Sr3Ca3H10Cl2 (space group P4bm, No. 100) was studied in ML-r2SCAN, where its hole effective mass mp* equals 1.27 m0.
Within ML-r2SCAN, Sr2MoO5 (space group C2/m, No. 12) is found to have a hole effective mass mp* of 4.2 m0.
KCl (space group Fm-3m) was studied in ML-r²SCAN+rVV10, where its hole effective mass mp* equals 3.3 m0.
LiPbWF8 (space group I-4, No. 82) was studied in ML-r²SCAN+U, where its hole effective mass mp* equals 9.9 m0.
Within ML-r²SCAN+U, NaTiF6 (space group P-1) is found to have a hole effective mass mp* of 13.2 m0.
Within ML-r²SCAN+U, CaCu4O8 (space group C2/m, No. 12) is found to have a hole effective mass mp* of 3.21 m0.
K3NaGe2Te6 (space group P21, No. 4) was studied in ML-r2SCAN, where its hole effective mass mp* equals 1.45 m0.
Na6P4O10·4H2O (space group P-1, No. 2) was studied in ML-r2SCAN, where its hole effective mass mp* equals 12.3 m0.
Te(LaO3)2 (space group P21/c, No. 14) was studied in ML-r²SCAN+U, where its hole effective mass mp* equals 6.4 m0.
Within ML-r2SCAN, Na2Nb4O11 (space group C2/c, No. 15) is found to have a hole effective mass mp* of 4.0 m0.
SrTiMoO6 (space group P-31c, No. 163) was studied in ML-r2SCAN, where its hole effective mass mp* equals 2.91 m0.
Pb(Hf2O4)2·4H2O (space group C2/c, No. 15) was studied in ML-r²SCAN+rVV10, where its hole effective mass mp* equals 3.14 m0.